These calculated values have been blurred a little, so none is exact

A nitrogen vacancy beside a Si_N substitution in beta-Si3N4 (space group P63/m) was studied in approximate HSE06, where its binding energy when E_F lies at mid-gap equals 2.2 eV. Cl replacing an O atom next to Ga at a Zr site in monoclinic ZrO2 was studied in approximate HSE06, where its fixed-charge binding energy for Cl_O(+1) + Ga_Zr(-1) → Cl_O–Ga_Zr(0) equals 1.22 eV. Within approximate HSE06, substitutional Ti on the Hf site in the first coordination shell of a single Si vacancy in hafnon, HfSiO4 (remark: Ti_Hf–v_Si(-4) may not be converged; Ti_Hf–v_Si can rearrange into a lower defect; v_Si(-4) may not be converged; v_Si can rearrange into a lower defect) is found to have a binding energy (positive if they attract) (Fermi level at mid-gap) of 1.27 eV. A complex of Al at a Si site and Sc on the Si site in 4H-SiC was studied in approximate HSE06, where its binding energy in the neutral charge state equals 0.13 eV.